Estimated by a model fitted to DFT

tetragonal TiAl (001)/tetragonal PtS (110) by ML-predicted r2SCAN+rVV10 (remark: this method failed a lab check: work of separation) -> work of interfacial separation 4.31 J m⁻²
film of Pd (111) on Al-ended Nb₂AlC (0001) (211 MAX type) by ML-predicted r2SCAN+rVV10 (remark: this method has passed no lab check, and failed one on pairs that react) -> work of separation (WoS) 4.93 J m⁻²
TaN (101̄1) (P6̄2m)/cubic BeSe (100) by ML-predicted r2SCAN+rVV10 (remark: this method failed a lab check: work of separation) -> work of interfacial separation 1.73 J m⁻²
cubic ScAl₃ (100)/cubic ScAs (100) by ML-predicted r2SCAN+rVV10 -> work of interfacial separation 1.35 J m⁻²
hexagonal ZnO (101̄0)/orthorhombic FeP₂ (010) by ML-predicted r2SCAN+rVV10 -> work of interfacial separation 1.17 J m⁻²
film of RuAl (110) on B-ended YB₂ (0001) (aluminium diboride type) by ML-predicted r2SCAN+rVV10 (remark: this method has passed no lab check, and failed one on pairs that react) -> work of separation (WoS) 5.54 J m⁻²
hexagonal Ru (101̄0)/monoclinic Pd₇Se₂ (001) by ML-predicted r2SCAN+rVV10 -> work of interfacial separation 3.6 J m⁻²
Pnma ZrPtGe(001) on Pm-3m PbTiO3(100) by ML-predicted r2SCAN+rVV10 (remark: this method failed a lab check: work of separation) -> work of interfacial separation 1.63 J m⁻²
I4/mmm Ca2ZnN2(001) on R-3c TeO3(01-12) by ML-predicted r2SCAN+rVV10 -> work of interfacial separation 3.1 J m⁻²
cubic FeNi₃ (111)/rhombohedral NiTiO₃ (0001) by ML-predicted r2SCAN+rVV10 (remark: this method failed a lab check: work of separation) -> work of interfacial separation 0.96 J m⁻²
rhombohedral SrSn₂As₂ (0001)/trigonal SrMg₂Sb₂ (0001) by ML-predicted r2SCAN+rVV10 (remark: this method failed a lab check: work of separation) -> work of interfacial separation 0.44 J m⁻²
cubic ZrMo₂ (111)/rhombohedral Ni₃C (101̄4) by ML-predicted r2SCAN+rVV10 -> work of interfacial separation 5.04 J m⁻²
cubic NbC (100)/tetragonal TaNi₂ (110) by ML-predicted r2SCAN+rVV10 -> work of interfacial separation 3.38 J m⁻²
cubic GdSb (100)/tetragonal KAlF₄ (001) by ML-predicted r2SCAN+rVV10 (remark: this method failed a lab check: work of separation) -> work of interfacial separation 0.43 J m⁻²
Pm-3m NiAl(110) on Im-3m Na(110) by ML-predicted r2SCAN+rVV10 -> work of interfacial separation 1.31 J m⁻²
P63/mmc AlTi4N3(0001) on P-31m Ta2N(0001) by ML-predicted r2SCAN+rVV10 -> work of interfacial separation 6.24 J m⁻²